Crystal	Symmetry	Functional	Result
Ba4VPdSe7	R-3m	ML-DFT-r2SCAN	r2SCAN plasma frequency 1.12 eV
Mn2FeGa	Pmmm, #47	ML-DFT-r2SCAN	plasma frequency ω_p 3.04 eV
Pd3W	Pmm2, #25	ML-DFT-r2SCAN	plasma frequency ω_p 5.54 eV
Ni2Cu2Zn7	Imm2	ML-DFT-r2SCAN	plasma frequency ω_p 6.16 eV